Surrogate-model predictions

compound, theory, remark, result
film of TaS3(10-2) (P2_1/m) on TiP2S6(110) (Fdd2), estimated r2SCAN+rVV10, this method failed a lab check: work of separation, work of separation per unit area 0.34 J/m²
film of BaTiO3(110) (P4mm) on AlGaAs2(100) (P-4m2) [zincblende (110)], estimated r2SCAN+rVV10, -, work of separation per unit area 1.7 J/m²
film of NdZn(100) (Pm-3m) on LaNi2(111) (Fd-3m), estimated r2SCAN+rVV10, -, work of separation per unit area 2.38 J/m²
film of Mg(10-10) (P6_3/mmc) on SrZn2P2(0001) (P-3m1), estimated r2SCAN+rVV10, this method failed a lab check: work of separation, work of separation per unit area 1.01 J/m²
I-42d CuAlTe2(001) on Fm-3m LaN(100), estimated r2SCAN+rVV10, -, work of separation per unit area 0.61 J/m²
P63/mmc Zr2N2S(0001) on P21/m V2O5(001), estimated r2SCAN+rVV10, -, work of separation per unit area 0.79 J/m²
film of Mo3Si(100) (Pm-3n) on ZrPtGe(001) (Pnma), estimated r2SCAN+rVV10, -, work of separation per unit area 3.78 J/m²
Mg(0001) deposited on C49-structured HfSi2(101), estimated r2SCAN+rVV10, "this method has passed no lab check, and failed one on pairs that react", interface separation energy 1.79 J/m²
film of LaTaO4(100) (P2_1/c) on PbTi3O7(100) (P2_1/m), estimated r2SCAN+rVV10, -, work of separation per unit area 1.33 J/m²
Pnma LaInO3(100) on P63/mmc LaSeF(10-12), estimated r2SCAN+rVV10, -, work of separation per unit area 1.72 J/m²
film of Sn(110) (I4_1/amd) on Ti(10-10) (P6_3/mmc), estimated r2SCAN+rVV10, -, work of separation per unit area 3.11 J/m²
film of Tm(0001) (P6_3/mmc) on BaPd(010) (Cmcm), estimated r2SCAN+rVV10, -, work of separation per unit area 1.45 J/m²
Pm-3m PrB6(111) on R-3m LiCoO2(0001), estimated r2SCAN+rVV10, this method failed a lab check: work of separation, work of separation per unit area 0.89 J/m²
Pt3Sn(111) deposited on lithium niobate-structured LiTaO3(10−10), estimated r2SCAN+rVV10, this method failed a lab check: a work of adhesion's change between two substrates, interface separation energy 1 J/m²
film of Ba4As2O(001) (I4/mmm) on Rb2TeCl6(100) (Fm-3m), estimated r2SCAN+rVV10, -, work of separation per unit area 0.25 J/m²
film of NiSb(0001) (P6_3/mmc) on W(110) (Im-3m), estimated r2SCAN+rVV10, -, work of separation per unit area 4.25 J/m²